Surrogate-model predictions for real and hypothetical materials (not calculations):

## WIr₃/In₂AsP(110) metal-semiconductor junction
ML-r²SCAN results
interface energy: 1.22 J/m²

## Gd3Si5 on ZnSe(110)
ML-r²SCAN results
interface energy: -0.61 J/m²

## MoP/4H-SiC(0001̄) metal-semiconductor junction
ML-r²SCAN results
interface energy: 1.61 J/m²

## Ni₂Si/6H-SiC(0001) metal-semiconductor junction
ML-r²SCAN results
interface energy: 1.93 J/m²